- rhombohedral RbErO₂ (0001) on tetragonal InGaAs₂ (112) [zincblende (110)]: ML-r2SCAN+rVV10 with HSE06 band edges (remark: 4f levels left out) valence band offset of RbErO₂ with respect to InGaAs₂ 0.1 eV
- Hf₄AuAlC₂ (Pmn2₁, orthorhombic): ML-r²SCAN estimated energy band gap 0.0 eV
- amorphous SnO₂–In₂O₃–Al₂O₃–ZnO (58.2 mol% SnO₂, 13.9 mol% In₂O₃, 12.7 mol% Al₂O₃, 15.2 mol% ZnO): ML-r2SCAN+rVV10 (remark: a learned potential made the glass) modulus of elasticity in tension 126 GPa
- Pb(001) on KBr(110) (rock salt structure): ML-r2SCAN+rVV10 (remark: this method failed a lab check) W_sep 0.2 J/m²